Output of a DFT surrogate for materials that may not exist (not first-principles results)

Within ML-r2SCAN+rVV10, amorphous GeTeSe (atomic ratio Ge:Te:Se = 25:67:8) (remark: a learned potential made the glass) is found to have an energy of formation from the elements of 0.05 eV per atom. amorphous SiNO (atomic ratio Si:N:O = 54:40:6, density 2.349 g/cm³) was studied in ML-r2SCAN+rVV10 (remark: a learned potential made the glass), where its energy of formation from the elements equals -0.86 eV per atom. Within ML-r2SCAN+rVV10, amorphous Ag82Nb12Ga6 oxide (remark: a learned potential made the glass) is found to have an energy of formation from the elements of -1.11 eV per atom. Within ML-r2SCAN+rVV10, amorphous GeSbSe (atomic ratio Ge:Sb:Se = 27:15:58) (remark: a learned potential made the glass) is found to have an energy of formation from the elements of -0.19 eV per atom. amorphous SnAsSbS (atomic ratio Sn:As:Sb:S = 10:29:14:47) was studied in ML-r2SCAN+rVV10 (remark: a learned potential made the glass), where its energy of formation from the elements equals -0.13 eV per atom. Within ML-r2SCAN+rVV10, amorphous La49B37Hf14 oxide (remark: a learned potential made the glass) is found to have an energy of formation from the elements of -3.42 eV per atom. amorphous Si–Ba–Zr–O–N (23.6 at.% Si, 9.2 at.% Ba, 7.2 at.% Zr, 38.4 at.% O and 21.6 at.% N) was studied in ML-r2SCAN+rVV10 (remark: a learned potential made the glass), where its energy of formation from the elements equals -2.48 eV per atom. amorphous Hf–Ba–Ta–O (22.3 at.% Hf, 12.6 at.% Ba, 2.2 at.% Ta and 62.8 at.% O) was studied in ML-r2SCAN+rVV10 (remark: a learned potential made the glass), where its energy of formation from the elements equals -3.57 eV per atom. Within ML-r2SCAN+rVV10, amorphous Si–B–Al–O–N (22.2 at.% Si, 10.7 at.% B, 4.1 at.% Al, 55.4 at.% O and 7.6 at.% N) (remark: a learned potential made the glass) is found to have an energy of formation from the elements of -2.60 eV per atom. Within ML-r2SCAN+rVV10, amorphous Al–Mg–O–N (36.7 at.% Al, 6 at.% Mg, 49.9 at.% O and 7.5 at.% N) (remark: a learned potential made the glass) is found to have an energy of formation from the elements of -2.92 eV per atom. amorphous W67La33 oxide was studied in ML-r2SCAN+rVV10 (remark: a learned potential made the glass), where its energy of formation from the elements equals -2.72 eV per atom. amorphous Si80Mg20 oxynitride with 45% N was studied in ML-r2SCAN+rVV10 (remark: a learned potential made the glass), where its energy of formation from the elements equals -2.05 eV per atom. amorphous SiNOH (atomic ratio Si:N:O:H = 68:8:5:19, density 2.115 g/cm³) was studied in ML-r2SCAN+rVV10 (remark: a learned potential made the glass), where its energy of formation from the elements equals -0.16 eV per atom. Within ML-r2SCAN+rVV10, amorphous Al58Ba42 oxide (remark: a learned potential made the glass) is found to have an energy of formation from the elements of -3.22 eV per atom. Within ML-r2SCAN+rVV10, amorphous Zn71K23Ca6 oxynitride with 52% N (remark: a learned potential made the glass) is found to have an energy of formation from the elements of -0.93 eV per atom. Within ML-r2SCAN+rVV10, amorphous Ge–Al–O (27.6 at.% Ge, 6.9 at.% Al and 65.5 at.% O) (remark: a learned potential made the glass) is found to have an energy of formation from the elements of -1.97 eV per atom.